Machine-learning estimates, not calculations

Formula & Theory & Remark & Work of separation [J/m²] \\
\hline
B20 PdGa(100)/cubic Ta$_3$Al$_2$C(100) interface & ML-predicted r²SCAN+rVV10 & - & 3.3 \\
cubic SrZrO$_3$(110)/tetragonal CuGaTe$_2$(110) interface & ML-predicted r²SCAN+rVV10 & - & 1.2 \\
orthorhombic PtO$_2$(010)/tetragonal Cs$_2$HgO$_2$(001) interface & ML-predicted r²SCAN+rVV10 & - & 0.6 \\
hexagonal Nb$_3$Te$_4$(10$\bar{1}$0)/cubic Li$_3$Sb(110) interface & ML-predicted r²SCAN+rVV10 & this method failed a lab check: work of separation & 0.8 \\
R3m InSe(0001) on Immm Rb2PtS2(001) & ML-predicted r²SCAN+rVV10 & - & 0.3 \\
monoclinic CuAl(10$\bar{1}$)/cubic PbTiO$_3$(100) interface & ML-predicted r²SCAN+rVV10 & this method failed a lab check: work of separation & 1.9 \\
rhombohedral Sb(01$\bar{1}$5)/hexagonal CaAgP(10$\bar{1}$0) interface & ML-predicted r²SCAN+rVV10 & this method failed a lab check: work of separation & 1.1 \\
Fd-3m NdMg2(111) on I4/mcm CoSn2(110) & ML-predicted r²SCAN+rVV10 & - & 2.5 \\
X1 oxyorthosilicate-type La$_2$SiO$_5$($\bar{1}$01) with a Tl(0001) overlayer & ML-predicted r²SCAN+rVV10 & this method failed a lab check: a work of adhesion's change between two substrates & 0.5 \\
tetragonal CuAl$_2$(211)/hexagonal WC(11$\bar{2}$0) interface & ML-predicted r²SCAN+rVV10 & - & 3.6 \\
orthorhombic GeSe(100)/cubic PbTe(100) interface & ML-predicted r²SCAN+rVV10 & - & 0.4 \\
pyrochlore Bi$_2$Ru$_2$O$_7$(111)/hexagonal Mg(0001) interface & ML-predicted r²SCAN+rVV10 & - & 3.2 \\
Pa-3 MgSe2(110) on Pm-3m Sr3BiN(110) & ML-predicted r²SCAN+rVV10 & - & 1.4 \\
rhombohedral MoB2-type MoB$_2$(01$\bar{1}$2) with a Cu(111) overlayer & ML-predicted r²SCAN+rVV10 & this method has passed no lab check, and failed one on pairs that react & 3.2 \\
brownmillerite-type Ca$_2$Al$_2$O$_5$(110)/rock-salt KF(100) interface & ML-predicted r²SCAN+rVV10 & - & 0.9 \\
P21/c NdSe2(100) on Pm-3m BaZrO3(100) & ML-predicted r²SCAN+rVV10 & - & 1 \\